Machine-learning estimates, not calculations

estimated DFT-r2SCAN gives N migration by the interstitial mechanism in SrTiO3 in I4/mcm (tetragonal, charge +1) a migration barrier of 1.28 eV. ML-DFT-r2SCAN gives N hopping between interstitial positions in wurtzite ZnO (charge state 0) a migration barrier of 1.69 eV. surrogate DFT-HSE06 gives W hopping between interstitial positions in zinc-blende ZnS (charge state +2) a migration barrier of 1.18 eV. ML-predicted DFT-r2SCAN gives the Te–vacancy pair moving on the O sublattice in garnet Y₃Al₅O₁₂ (charge state 0) a migration barrier of 3.73 eV. estimated DFT-r2SCAN predicts that the vanadium–vacancy pair moving on the Ir sublattice in fcc Ir has a migration barrier of 2.29 eV. ML-DFT-r2SCAN predicts that Se hopping between interstitial positions in rutile TiO₂ (charge state +6) has a migration barrier of 1.35 eV. ML-estimated DFT-r2SCAN gives C hopping between interstitial positions in zinc-blende GaP (charge state -2) a migration barrier of 1.13 eV. surrogate DFT-r2SCAN predicts that Al migration by the interstitial mechanism in HfO2 in Pca21 (polar orthorhombic, charge -1) has a migration barrier of 1.6 eV. surrogate DFT-r2SCAN gives B migration by the interstitial mechanism in ZnTe in F-43m (zinc-blende, charge +3) a migration barrier of 0.88 eV. ML-DFT-r2SCAN gives Cr hopping between interstitial positions in bulk 2H-WSe₂ (charge state +3) a migration barrier of 1.36 eV. ML-estimated DFT-r2SCAN gives In migration by the vacancy mechanism in NiSi2 in Fm-3m (fluorite-type, on Si's site, paired with a vacancy of Si) a migration barrier of 2.18 eV. ML-estimated DFT-HSE06 predicts that In hopping between interstitial positions in 3C-SiC (charge state +1) has a migration barrier of 1.8 eV. ML-DFT-r2SCAN predicts that the I–vacancy pair moving on the O sublattice in tetragonal ZrO₂ (charge state +1) has a migration barrier of 2.77 eV. estimated DFT-HSE06 gives Cl migration by the interstitial mechanism in Y2O3 in Ia-3 (bixbyite, charge -1) a migration barrier of 1.52 eV. ML-DFT-r2SCAN gives Ge hopping between interstitial positions in zinc-blende ZnSe (charge state +2) a migration barrier of 0.81 eV. surrogate DFT-HSE06 gives Be hopping between interstitial positions in rhombohedral LaAlO₃ (charge state +2) a migration barrier of 1.28 eV. estimated DFT-r2SCAN gives the Br–vacancy pair moving on the O sublattice in tetragonal SnO (charge state +3) a migration barrier of 1.52 eV. ML-predicted DFT-r2SCAN gives the O–vacancy pair moving on the W sublattice in bcc W a migration barrier of 1.77 eV. ML-predicted DFT-r2SCAN predicts that vanadium hopping between interstitial positions in bulk 2H-WS₂ (charge state 0) has a migration barrier of 1.46 eV. ML-DFT-r2SCAN predicts that Bi hopping between interstitial positions in corundum Al₂O₃ (charge state +1) has a migration barrier of 1.96 eV. ML-DFT-r2SCAN gives Br hopping between interstitial positions in zinc-blende CdTe (charge state +1) a migration barrier of 0.6 eV. ML-estimated DFT-r2SCAN gives Mn migration by the vacancy mechanism in AlN in P63mc (wurtzite, on Al's site, paired with a vacancy of Al, charge +1) a migration barrier of 2.84 eV. ML-DFT-r2SCAN predicts that Fe hopping between interstitial positions in ordered ferroelectric Hf₀.₅Zr₀.₅O₂ (charge state +2) has a migration barrier of 2.42 eV. ML-DFT-r2SCAN gives Na hopping between interstitial positions in rhombohedral LiTaO₃ (charge state +1) a migration barrier of 1.71 eV.